Machine-learned estimates follow: all values approximate what the named method would give, and none is a calculation or measurement. Some random noise has been added.

With the ML-predicted r2SCAN functional, the work of separation for the cadmium(0001)/B-terminated hafnium diboride (0001) boundary decorated with an amount of H equivalent to 1/3 ML (remark: not checked against measurements) works out to 0.79 J/m2.
We report the ML-predicted HSE06 E_bind (neutral defects, > 0 is attractive) for a defect pair of the platinum interstitial and an arsenic substitutional on indium in zinc-blende indium monophosphide (F4̄3m, cubic) as 1.5 eV.
In this work, the segregation energy (final minus initial energy as the dopant leaves the semiconductor interior for the best interface site) for the Na interstitial sitting between the lanthanum monogermanide film and the silicon(100) surface (remark: an idealized interface) at the ML-predicted r2SCAN level is -1.0 eV.
The short answer is that the ML-predicted r²SCAN+rVV10 interfacial work of separation (both surfaces relaxed, impurity retained by the one that binds it more strongly) for an overlayer of silver(111) on molybdenum dioxide (010) with Cl at 12.1 atoms per nm² at the buried interface (remark: this method has passed no lab check, and failed one on pairs that react) is 1.4 J/m2.
When interstitial nickel complexed with a vacancy on the titanium sublattice (Ni(i)–V(Ti)) in rutile (TiO2) is treated with ML-predicted HSE06, the binding energy of the complex for neutral pair from neutral constituents (positive if bound) is about 6.2 eV.
In the case of CuAu(101) on Zr-terminated zirconium diboride (0001) with 9.0 atoms of Cl per square nanometre between them (remark: this method has passed no lab check, and failed one on pairs that react), the impurity-modified work of separation from ML-predicted r²SCAN+rVV10 is 0.29 J/m2.
The table lists the ML-predicted r2SCAN best-site segregation energy for the Na_i defect at the plane of contact between hafnium and silicon(110) (remark: an idealized interface) as -1.6 eV.
Result for Si_O-Zn_Zr in monoclinic zirconia, ML-predicted HSE06 level, E_b for neutral defects (positive = bound): about 3.9 eV.
The ML-predicted HSE06 functional places the binding energy E_b (> 0 is attractive) for neutral pair from neutral constituents for interstitial Ag next to interstitial Mn in theta-Al2O3 (C2/m) at 0.2 eV.
The short answer is that the ML-predicted r²SCAN+rVV10 film-substrate work of separation (including relaxation, with the impurity remaining on the surface where it is more stable) for cobalt aluminide (110) on C54-structured titanium disilicide (001) with H at 6.4 atoms per nm² trapped beneath the film (remark: this method has passed no lab check, and failed one on pairs that react) is about 2.6 J/m2.
When a complex of one vacancy and one As and three Sn on adjoining lattice sites in diamond-cubic germanium is treated with ML-predicted HSE06, the total binding energy (fully separated minus clustered, neutral charge states throughout) is 3.42 eV.
